Surrogate-model predictions for real and hypothetical materials (not simulated directly)

* CeVOTe2 in C2/m: ML-r²SCAN cohesive energy per atom 5.04 eV per atom
* Hg3Hf13N12 in P-6m2: ML-r²SCAN cohesive energy per atom 6.70 eV per atom
* RbSnSbTe3 in C2/m: ML-r²SCAN+rVV10 cohesive energy per atom 2.89 eV per atom
* Ti2Sb2C7S8 in P-4m2: ML-r²SCAN cohesive energy per atom 5.16 eV per atom
* MgYNi2Sb2 in I-42d: ML-r²SCAN cohesive energy per atom 4.06 eV per atom
* Y10Al3B2N15 in Fm-3m: ML-r²SCAN cohesive energy per atom 6.20 eV per atom
* TaPt6Cu in P4/mmm: ML-r²SCAN cohesive energy per atom 6.27 eV per atom
* Ag7SbF12 in R-3: ML-r²SCAN cohesive energy per atom 3.17 eV per atom
* TiCu3Al in R-3m: ML-r²SCAN cohesive energy per atom 4.19 eV per atom
* Nb5WTe4 in P42/m: ML-r²SCAN+rVV10 cohesive energy per atom 5.60 eV per atom
* YIn3 in Pm-3m: ML-r²SCAN cohesive energy per atom 3.36 eV per atom
* Li4TcMoN2 in I-42m: ML-r²SCAN cohesive energy per atom 3.93 eV per atom
* K2UO2S2 in C2/m: ML-r²SCAN cohesive energy per atom 4.96 eV per atom
* ZrMn2GaFe2 in R32: ML-r²SCAN cohesive energy per atom 4.18 eV per atom
* Bi2Te2Se in R-3m: ML-r²SCAN cohesive energy per atom 2.69 eV per atom
* Ba7CaTa32O88 in P312: ML-r²SCAN cohesive energy per atom 7.26 eV per atom